Estimated by a model fitted to DFT

- monoclinic hafnium oxide (No. 14), Al_{Hf}–V_{Hf} complex: ML-HSE06 Eb (neutral defects, positive = bound) 1.17 eV
- alpha-quartz silica (No. 154), phosphorus-for-silicon substitution complexed with vanadium at an interstitial site: estimated HSE06 Eb ((P_{Si}–vanadium_{i})′ formed from P_{Si}′ + vanadium_{i}^{×}, positive = bound) 1.55 eV
- alpha-Al2O3 (R-3c), Ga on Al's site next to interstitial Ni: ML-predicted HSE06 Eb (p-type limit, EF = Ev, positive = bound) -0.07 eV
- cubic diamond (carbon), Al_{C}–Ni_{C} complex: ML-HSE06 Eb ((Al_{C}–Ni_{C})′′′ formed from Al_{C}′ + Ni_{C}′′, positive = bound) -1.29 eV